{"compound": "Mg8V3Zn4Ru2Pt5Rh2", "space_group": "P3m1", "method": "ML-r2SCAN", "stiffness coefficient c33 [GPa]": 218}
{"compound": "Ra2CuSi2O7", "space_group": "#113", "system": "at 300 K", "method": "ML-r2SCAN", "volumetric heat capacity at constant volume [MJ/(m³ K)]": 1.9}
{"compound": "barium tin oxide (BaSnO3)", "space_group": "#2", "system": "neutral vacancy on the Ba sublattice (V_Ba), Ba-rich", "method": "ML-r2SCAN", "Δμ_tot [μ_B]": 1.5}
{"compound": "Y10C3Sb4", "space_group": "#139", "method": "ML-r2SCAN", "volume per atom [Å3/atom]": 24}
{"compound": "Mg-Pd-Co compound Mg5Pd6Co", "space_group": "#71", "method": "ML-r2SCAN", "product of resistivity and electron mean free path along the least favourable axis [×10⁻¹⁶ Ω m²]": 20}
{"compound": "lanthanum oxyorthosilicate (La2SiO5)", "space_group": "#62", "method": "ML-r2SCAN", "electron density-of-states effective mass [mₑ]": 2.4}
{"compound": "Hf-Mn-Au compound Hf2Mn3Au", "space_group": "#12", "method": "ML-r2SCAN", "universal elastic anisotropy index": 0.16}
{"compound": "Ba3B3N5", "space_group": "#2", "method": "ML-r2SCAN shifted to the HSE06 gap", "predicted optical absorption onset relative to Eg [eV]": 0.25}